Hydrogen at an interstitial site (H$_{i}$) in GaTe in P6$_{3}$/mmc (optimal growth conditions for forming the defect) was studied in ML-r2SCAN+rVV10 with HSE06 band edges (remark: further charges may be stable), where its formation energy at the VBM for charge state -1 equals 1.97 eV.
Within ML-hybrid DFT (HSE06), Rb4InI5 in I4 is found to have a predicted lowest direct bandgap of 3.68 eV.